# Approximate values from a learned model for materials that may not exist (not calculations)

1. amorphous B35Ge33Al32 oxide: ML-r2SCAN+rVV10 (remark: a learned potential made the glass) mass density (ρ) 3.04 g/cm^3